Approximate values: calculated results with some random noise added.

The transition level below conduction band (+2/+1) for a Fe-on-Ga substitution complexed with a C-on-Ga substitution in wurtzite GaN, according to approximate hybrid DFT (HSE06), is 2.78 eV.
With exchange and correlation described by approximate r2SCAN (Ansatz, unrelaxed), the segregation energy from the bulk for Ga substituting for Si in atomic plane 3 of the interface between amorphous Ti0.50(Si,Ge)0.50 and Si0.5Ge0.5 (site 2, coordinated by 2 Ge and 2 Si, sample 12) is about -0.2 eV.
The short answer is that the approximate r2SCAN+rVV10 unrelaxed work of separation for the ZrSiTe/single-layer InSe junction is 0.13 J/m².
For Pb(001) on top of TiO2(101) (anatase type), approximate r2SCAN+rVV10 with HSE06 band edges gives the electron barrier as 0.3 eV.
For Ag(001) on top of GeO2(110) (rutile type) (remark: this method failed a lab check: a work of adhesion's change between two substrates), we find the approximate r2SCAN+rVV10 work of separation to be 1.15 J/m².
Modelling a monoclinic La2Si2O7(011)/orthorhombic BaTiO3(010) stack with approximate r2SCAN+rVV10, one finds that the work of separation is 1.09 J/m².
The short answer is that the approximate DFT (r2SCAN) segregation energy at the deepest site for Ta alloyed with Si (T = 650 K) is about -1.7 eV.
For the shift of the electron barrier of Al_Si at the a-Ti0.50Si0.50/Si contact (plane 3, site 2, 4 Si neighbours, sample 26), approximate r2SCAN (VASP, relaxed) yields about 0.43 eV.
